Calculated results with some random noise added

Task: estimate the approximate HSE result for the Ge_Si–V_Si center in alpha-quartz SiO2 (P3_221) (remark: Ge_Si–v_Si can rearrange into a lower defect).
Answer: complex binding energy for neutral defects (positive means attraction) 0.71 eV

Q: What does approximate HSE give for the C_B–C_N center in h-BN (P6_3/mmc)?
A: The complex binding energy for (C_B–C_N)^{0} formed from C_B^{+1} + C_N^{-1} (positive means attraction) is 2.8 eV.

Q: What does approximate HSE give for the C_N–O_N center in α-GaN?
A: The complex binding energy for (C_N–O_N)^{0} formed from C_N^{-1} + O_N^{+1} (positive means attraction) is 0.36 eV.

Q: What does approximate HSE give for the B_Si–Be_Si center in 4H-SiC?
A: The complex binding energy for neutral defects (positive means attraction) is 0.75 eV.

Task: estimate the approximate HSE result for the Al_Y–F_O center in C-type Y2O3.
Answer: complex binding energy for (Al_Y–F_O)^{-1} formed from Al_Y^{0} + F_O^{-1} (positive means attraction) 0.56 eV

Q: What does approximate HSE give for the Be_In–Zn_In center in zinc-blende InP (remark: the host may rearrange around Be_In–Zn_In(0))?
A: The complex binding energy for (Be_In–Zn_In)^{0} formed from Be_In^{-1} + Zn_In^{-1} + 2 h⁺ (positive means attraction) is 0.64 eV.

Task: estimate the approximate HSE result for the F_O–Ge_La center in hexagonal La2O3 (P-3m1).
Answer: complex binding energy for E_F = E_v + E_g/2 (positive means attraction) 0.17 eV

Q: What does approximate HSE give for the O_i–O_i center in alpha-Al2O3 (remark: O_i–O_i(-4) may not be converged)?
A: The complex binding energy for (O_i–O_i)^{-4} formed from O_i^{-2} + O_i^{-2} (positive means attraction) is 0.41 eV.

Task: estimate the approximate HSE result for the Nb_Hf–O_i center in monoclinic HfO2 (P2_1/c).
Answer: complex binding energy for E_F = E_v + E_g/2 (positive means attraction) 0.92 eV

Task: estimate the approximate HSE result for Al on Si's site next to Al on Si's site in diamond cubic Si (Fd-3m).
Answer: complex binding energy for (Al_Si–Al_Si)^{-1} formed from Al_Si^{-1} + Al_Si^{-1} + h⁺ (positive means attraction) 0.2 eV

Task: estimate the approximate HSE result for the Si_Hf–H_i center in ordered Hf0.5Zr0.5O2 (Pc) (ordered arrangement of the alloy atoms).
Answer: complex binding energy for (Si_Hf–H_i)^{-1} formed from Si_Hf^{0} + H_i^{-1} (positive means attraction) 1.88 eV

Q: What does approximate HSE give for the Nb_W–H_i center in 2H-WSe2?
A: The complex binding energy for neutral defects (positive means attraction) is 1.63 eV.

Task: estimate the approximate HSE result for the N_O–N_O center in hexagonal GeO2.
Answer: complex binding energy for (N_O–N_O)^{+1} formed from N_O^{0} + N_O^{+1} (positive means attraction) 2.87 eV

Task: estimate the approximate HSE result for Cl on O's site next to Hf on Ga's site in β-Ga2O3 (C2/m).
Answer: complex binding energy for n-type limit, E_F = E_c (positive means attraction) -1.11 eV

Task: estimate the approximate HSE result for the Mg_In–Mg_In center in c-In2O3.
Answer: complex binding energy for (Mg_In–Mg_In)^{-2} formed from Mg_In^{-1} + Mg_In^{-1} (positive means attraction) -0.31 eV

Q: What does approximate HSE give for the P_S–Ti_Mo center in molybdenite (MoS2) (P6_3/mmc)?
A: The complex binding energy for (P_S–Ti_Mo)^{-1} formed from P_S^{-1} + Ti_Mo^{0} (positive means attraction) is -0.53 eV.